Surrogate-model predictions

compound, space group, system, theory, result
wurtzite GaN, P63mc, Hf on Ga's site next to Sr on Ga's site, estimated HSE06, binding energy (positive if they attract) (Hf_Ga(+1) + Sr_Ga(-1) → Hf_Ga–Sr_Ga(0)) 0.54 eV
disilicon dinitride oxide (Si₂N₂O), Cmc2₁, Al incorporated on the Si sublattice adjacent to an interstitial vanadium atom, ML-estimated HSE06, binding energy (positive if they attract) (Al_Si(-1) + vanadium_i(+1) → Al_Si–vanadium_i(0)) 1.11 eV
hafnium zirconate (HfZrO₄), Pc, "Be–Na defect pair (Be_Zr–Na_Zr), alloy with ordered site occupancy", surrogate HSE06, binding energy (positive if they attract) (Be_Zr(-1) + Na_Zr(-1) → Be_Zr–Na_Zr(-2)) 1.37 eV
2H-molybdenum(IV) sulfide, P6₃/mmc, P–Sc defect pair (P_Mo–Sc_Mo), ML-HSE06, binding energy (positive if they attract) (between neutral defects) 0.44 eV